A fitted model's guesses for real and hypothetical materials (not first-principles results)

Within ML-r2SCAN, the intermetallic Sc2Mn3Ir (20-1) surface (C2/m) is found to have a surface energy of 1.88 J/m2.
Ba3Zn6Si4SeO20 (C2/m) was studied in ML-r2SCAN, where its static permittivity equals 11.3.
Within ML-r2SCAN, intermetallic ZrNiMg2 (Cmcm) is found to have a bulk modulus of 81 GPa.
the yttrium aluminum selenide Y4AlSe3 (Pm-3m) was studied in ML-r2SCAN+rVV10, where its shear modulus equals 46.3 GPa.
the calcium nickel molybdenum oxide Ca2NiMoO6 (P21/c) was studied in ML-r2SCAN, where its shear modulus equals 78 GPa.
Within ML-r2SCAN+rVV10, the calcium cerium silver chloride CaCeAg2Cl8 (P-1) is found to have a predicted band gap of 0.52 eV.
The (001) surface of CsC4O3SF9 (P21) was studied in ML-r2SCAN+rVV10, where its surface energy equals 0.11 J/m2.
Within ML-r2SCAN+rVV10, C9H7Cl2NO (P-1) is found to have a hole mass of 7.1 m_e.